Machine-learning estimates, not calculations

compound; symmetry; case; functional; result
4H-SiC; P6₃mc; interstitial H paired with Ta replacing C; ML-estimated HSE06; E_bind ((Ta_C-Hᵢ)⁰ from Ta_C⁺ + Hᵢ⁻, positive means attraction) 1.43 eV
o-HfO₂; Pca2₁; La replacing Hf paired with Be replacing Hf; ML-predicted HSE06; E_bind ((Be_Hf-La_Hf)⁰ from Be_Hf⁺ + La_Hf⁻, positive means attraction) 1.59 eV